# Predictions of a model fitted to DFT (not calculations)

| Compound | Functional | Remark | Result |
|---|---|---|---|
| Ge covered by Ga₀.₆Mg₀.₄O₁.₃ | ML-r²SCAN with hybrid band edges | a learned potential made the glass; this method failed a lab check | conduction band offset (Ga₀.₆Mg₀.₄O₁.₃ minus Ge) 1.02 eV |
| 4H-SiC covered by B₀.₈P₀.₂O₁.₇ | ML-r²SCAN with hybrid band edges | a learned potential made the glass; this method failed a lab check | conduction band offset (B₀.₈P₀.₂O₁.₇ minus 4H-SiC) 4.18 eV |
| GaN covered by Sm₀.₈Sc₀.₂O₁.₅ | ML-r²SCAN with hybrid band edges | a learned potential made the glass; this method failed a lab check; 4f levels left out | conduction band offset (Sm₀.₈Sc₀.₂O₁.₅ minus GaN) 1.33 eV |
| 4H-SiC covered by Tm₀.₆Sm₀.₄O₁.₅ | ML-r²SCAN with hybrid band edges | a learned potential made the glass; this method failed a lab check; 4f levels left out | conduction band offset (Tm₀.₆Sm₀.₄O₁.₅ minus 4H-SiC) -0.13 eV |
| GaAs covered by Al₀.₅Y₀.₅O₁.₀₉N₀.₂₇ | ML-r²SCAN with hybrid band edges | a learned potential made the glass; this method failed a lab check | conduction band offset (Al₀.₅Y₀.₅O₁.₀₉N₀.₂₇ minus GaAs) 1.78 eV |
| GaP covered by Ca₀.₇Nb₀.₃O₁.₄₅ | ML-r²SCAN with hybrid band edges | a learned potential made the glass; this method failed a lab check | conduction band offset (Ca₀.₇Nb₀.₃O₁.₄₅ minus GaP) 0.90 eV |
| GaN covered by Si₀.₇Sm₀.₃N₁.₂₃ | ML-r²SCAN with hybrid band edges | a learned potential made the glass; this method failed a lab check; 4f levels left out | conduction band offset (Si₀.₇Sm₀.₃N₁.₂₃ minus GaN) 1.30 eV |
| 4H-SiC covered by Al₀.₇Sr₀.₃Te₁.₃₅ | ML-r²SCAN with hybrid band edges | a learned potential made the glass; this method failed a lab check | conduction band offset (Al₀.₇Sr₀.₃Te₁.₃₅ minus 4H-SiC) 0.61 eV |
| single-layer WSe₂ covered by Er₀.₅Zn₀.₅O₀.₉₁N₀.₂₃ | ML-r²SCAN with hybrid band edges | a learned potential made the glass; this method failed a lab check; 4f levels left out | conduction band offset (Er₀.₅Zn₀.₅O₀.₉₁N₀.₂₃ minus WSe₂) 1.32 eV |
| GaN covered by Hf₀.₆Ta₀.₄O₂.₂ | ML-r²SCAN with hybrid band edges | a learned potential made the glass; this method failed a lab check | conduction band offset (Hf₀.₆Ta₀.₄O₂.₂ minus GaN) 1.59 eV |
| GaN covered by Ge₀.₅P₀.₅Se₁.₉₃N₀.₂₁ | ML-r²SCAN with hybrid band edges | a learned potential made the glass; this method failed a lab check | conduction band offset (Ge₀.₅P₀.₅Se₁.₉₃N₀.₂₁ minus GaN) 1.24 eV |
| single-layer MoTe₂ covered by Mg₀.₈Ta₀.₂O₁.₁₁N₀.₁₂ | ML-r²SCAN with hybrid band edges | a learned potential made the glass; this method failed a lab check | conduction band offset (Mg₀.₈Ta₀.₂O₁.₁₁N₀.₁₂ minus MoTe₂) 2.39 eV |
| amorphous Be0.9Sm0.1O1.05 on 4H-SiC | ML-r²SCAN with hybrid band edges | a learned potential made the glass; this method failed a lab check; 4f levels left out | conduction band offset (Be₀.₉Sm₀.₁O₁.₀₅ minus 4H-SiC) 1.67 eV |
| GaN covered by Si₀.₈Ho₀.₂O₁.₉ | ML-r²SCAN with hybrid band edges | a learned potential made the glass; this method failed a lab check; 4f levels left out | conduction band offset (Si₀.₈Ho₀.₂O₁.₉ minus GaN) 3.54 eV |
| 4H-SiC covered by Hf₀.₆Be₀.₄O₁.₆ | ML-r²SCAN with hybrid band edges | a learned potential made the glass; this method failed a lab check | conduction band offset (Hf₀.₆Be₀.₄O₁.₆ minus 4H-SiC) 1.14 eV |
| amorphous La0.6Ga0.4O1.5 on monolayer MoTe2 | ML-r²SCAN with hybrid band edges | a learned potential made the glass; this method failed a lab check | conduction band offset (La₀.₆Ga₀.₄O₁.₅ minus MoTe₂) 2.42 eV |
| 4H-SiC covered by In₀.₇Ge₀.₃O₁.₆₅ | ML-r²SCAN with hybrid band edges | a learned potential made the glass; this method failed a lab check | conduction band offset (In₀.₇Ge₀.₃O₁.₆₅ minus 4H-SiC) -1.85 eV |
| 4H-SiC covered by Ca₀.₆Al₀.₄O₁.₂ | ML-r²SCAN with hybrid band edges | a learned potential made the glass; this method failed a lab check | conduction band offset (Ca₀.₆Al₀.₄O₁.₂ minus 4H-SiC) 0.26 eV |
| single-layer MoS₂ covered by Si₀.₇Ta₀.₃O₂.₁₅ | ML-r²SCAN with hybrid band edges | a learned potential made the glass; this method failed a lab check | conduction band offset (Si₀.₇Ta₀.₃O₂.₁₅ minus MoS₂) 1.85 eV |
| Si covered by Be₀.₇Hf₀.₃O₁.₃ | ML-r²SCAN with hybrid band edges | a learned potential made the glass; this method failed a lab check | conduction band offset (Be₀.₇Hf₀.₃O₁.₃ minus Si) 2.09 eV |
| single-layer MoTe₂ covered by Ho₂O₃ | ML-r²SCAN with hybrid band edges | a learned potential made the glass; this method failed a lab check; 4f levels left out | conduction band offset (Ho₂O₃ minus MoTe₂) 2.66 eV |
| amorphous Lu0.6P0.4O1.16N0.5 on InAs | ML-r²SCAN with hybrid band edges | a learned potential made the glass; this method failed a lab check | conduction band offset (Lu₀.₆P₀.₄O₁.₁₆N₀.₅ minus InAs) 3.83 eV |
| single-layer MoS₂ covered by N₀.₉Al₀.₁O₁.₅ | ML-r²SCAN with hybrid band edges | a learned potential made the glass; this method failed a lab check | conduction band offset (N₀.₉Al₀.₁O₁.₅ minus MoS₂) 1.79 eV |
| InP covered by Al₀.₉Mg₀.₁O₁.₄₅ | ML-r²SCAN with hybrid band edges, after melting in r²SCAN | this method failed a lab check | conduction band offset (Al₀.₉Mg₀.₁O₁.₄₅ minus InP) 2.79 eV |
| single-layer WS₂ covered by BaO | ML-r²SCAN with hybrid band edges | a learned potential made the glass; this method failed a lab check | conduction band offset (BaO minus WS₂) 2.38 eV |
| GaN covered by Ba₀.₉Sc₀.₁O₁.₀₅ | ML-r²SCAN with hybrid band edges | a learned potential made the glass; this method failed a lab check | conduction band offset (Ba₀.₉Sc₀.₁O₁.₀₅ minus GaN) 0.85 eV |
| amorphous Ga0.6Si0.4O1.24N0.31 on InP | ML-r²SCAN with hybrid band edges | a learned potential made the glass; this method failed a lab check | conduction band offset (Ga₀.₆Si₀.₄O₁.₂₄N₀.₃₁ minus InP) 1.75 eV |
| GaN covered by Pr₀.₅Sn₀.₅O₁.₂₇N₀.₃₂ | ML-r²SCAN with hybrid band edges | a learned potential made the glass; this method failed a lab check; 4f levels left out | conduction band offset (Pr₀.₅Sn₀.₅O₁.₂₇N₀.₃₂ minus GaN) -0.06 eV |
| GaN covered by Sn₀.₆Be₀.₄O₁.₆ | ML-r²SCAN with hybrid band edges | a learned potential made the glass; this method failed a lab check | conduction band offset (Sn₀.₆Be₀.₄O₁.₆ minus GaN) -0.50 eV |
| GaN covered by Mg₀.₇B₀.₃O₁.₁₅ | ML-r²SCAN with hybrid band edges | a learned potential made the glass; this method failed a lab check | conduction band offset (Mg₀.₇B₀.₃O₁.₁₅ minus GaN) 2.17 eV |
| amorphous SrO on monolayer MoSe2 | ML-r²SCAN with hybrid band edges | a learned potential made the glass; this method failed a lab check | conduction band offset (SrO minus MoSe₂) 2.43 eV |
| 4H-SiC covered by Sc₀.₈Ge₀.₂O₁.₆ | ML-r²SCAN with hybrid band edges | a learned potential made the glass; this method failed a lab check | conduction band offset (Sc₀.₈Ge₀.₂O₁.₆ minus 4H-SiC) 0.71 eV |